A fitted model's guesses for materials that may not exist (not first-principles results)

InZrTe2 [R3m, No. 160] was studied in ML-r2SCAN+rVV10, where its predicted E_gap equals 0.00 eV. Ta3Sn/InAlP2 (001) was studied in ML-r²SCAN, where its γ_int equals 0.37 J/m2. ordered Ti7Si0.5Ge0.5 [P4/mmm, No. 123] was studied in ML-r²SCAN, where its Drude plasma frequency equals 2.26 eV. Within ML-r2SCAN+rVV10, a-Ga2O3-GeO2-SiO2 (molar ratio 31.6:47.4:21.1) (remark: a learned potential made the glass) is found to have a volumetric mass density of 4.16 g/cc.